| compound | theory | Schottky barrier to the conduction band [eV] |
|---|---|---|
| Ce(111) on SrO(001) (rock salt structure) | ML-r2SCAN+rVV10 with HSE06 band edges | 0.77 |
| Cu3Au(111) on SrF2(110) (fluorite structure) | ML-r2SCAN+rVV10 with HSE06 band edges | 4.25 |
| Ni(111)/diamond-structured C(111) stack | ML-r2SCAN+rVV10 with HSE06 band edges | 3.97 |
| V(110)/LiNbO$_{3}$(11−20) stack | ML-r2SCAN+rVV10 with HSE06 band edges | 0.71 |
| Pt(001)/Li$_{3}$PO$_{4}$(010) stack | ML-r2SCAN+rVV10 with HSE06 band edges | 4.92 |
| Tl(0001) on MgGa2O4(001) (spinel structure) | ML-r2SCAN+rVV10 with HSE06 band edges | 1.06 |
| V(110) on C(001) (diamond structure) | ML-r2SCAN+rVV10 with HSE06 band edges | 4.07 |
| In(101)/corundum-structured Al$_{2}$O$_{3}$(0001) stack | ML-r2SCAN+rVV10 with HSE06 band edges | 4.85 |
| Ti(0001)/NaTaO$_{3}$(120) stack | ML-r2SCAN+rVV10 with HSE06 band edges | -0.05 |
| Pt(111)/MgSiN$_{2}$(100) stack | ML-r2SCAN+rVV10 with HSE06 band edges | 3.65 |
| Nb(110)/corundum-structured In$_{2}$O$_{3}$(0001) stack | ML-r2SCAN+rVV10 with HSE06 band edges | -0.74 |
| Fe(110)/LiTaO$_{3}$(10−10) stack | ML-r2SCAN+rVV10 with HSE06 band edges | 1.13 |
| Pb(001) on LaScO3(010) (orthorhombic perovskite structure) | ML-r2SCAN+rVV10 with HSE06 band edges | 2.67 |
| Ir(111)/B$_{2}$O$_{3}$(01−11) stack | ML-r2SCAN+rVV10 with HSE06 band edges | 4.02 |
| Cr(110) on NaCl(001) (rock salt structure) | ML-r2SCAN+rVV10 with HSE06 band edges | 1.93 |
| Zn(0001)/SrMoO$_{4}$(112) stack | ML-r2SCAN+rVV10 with HSE06 band edges | 1.00 |